Crystal	Space group	Method	Remark	Result
In0.1875Al0.8125As/GaAs on In0.1875Al0.8125As(110)	-	ML-HSE06+SOC	this method failed a lab check	valence band offset E_v(first layer) − E_v(second layer) -0.51 eV
AgSiS	R-3m	ML-r2SCAN+rVV10	-	isotopically pure average lattice thermal conductivity at 300 K (r2SCAN, BTE) 1.90 W/(m K)
amorphous Si86Ta14 oxynitride with 25% N	-	ML-r2SCAN+rVV10	a learned potential made the glass	elastic modulus (E) 102 GPa
Cd2PdO4	P4_322	ML-DFT-r2SCAN	-	isotopically pure average lattice thermal conductivity at 300 K (r2SCAN, BTE) 9.9 W/(m K)
SnAs2S4	P1	ML-r2SCAN+rVV10	-	effective mass of electrons 0.71 m_0
AgNb5O13 (100)	Fmmm	ML-DFT-r2SCAN	-	ionisation energy 6.35 eV
C15H18BrNO3	P21/c	ML-DFT-HSE06	-	predicted bandgap energy 4.18 eV
TmTa5B12	P6/mmm	ML-DFT-r2SCAN	4f levels left out	predicted bandgap energy 0.00 eV
Cr7CoH8O8	Pmn2_1	ML-HSE06+D3	-	formation energy per atom -1.35 eV/atom
Ru3RhN4	Pmmm	ML-DFT-r2SCAN	-	ħω_p 5.22 eV
Ge0.28125Si0.71875/Al0.0625Ga0.9375P0.6875Sb0.3125 heterostructure, (001) orientation, at the in-plane lattice constant of Si	-	ML-HSE06+SOC	this method failed a lab check	valence band offset E_v(first layer) − E_v(second layer) -0.41 eV
Li3GaSiO5	Pna2_1	ML-DFT-r2SCAN	without LO-TO splitting	highest optical phonon frequency at Γ 986 cm⁻¹